Machine-learning estimates, not calculations

Calculations on PrAlO3(10-14) (R-3c) with a Zn2SnO4(100) (Imma) [spinel (110)] overlayer with estimated r2SCAN+rVV10 yield a work per unit area to separate the interface into two free surfaces of 1.78 J/m².
With estimated r2SCAN+rVV10, we obtain for I4/mmm Bi2O2Se(103) on Fm-3m AgCl(110) a work per unit area to separate the interface into two free surfaces of 0.83 J/m².
With estimated r2SCAN+rVV10, we obtain for ZrTe2(0001) (P-3m1) with a Ba2Nb5O9(001) (P4/mmm) overlayer a work per unit area to separate the interface into two free surfaces of 1.12 J/m².
Calculations on Pm-3m ErMg(110) on P63/mmc Re(10-11) with estimated r2SCAN+rVV10 yield a work per unit area to separate the interface into two free surfaces of 3.75 J/m².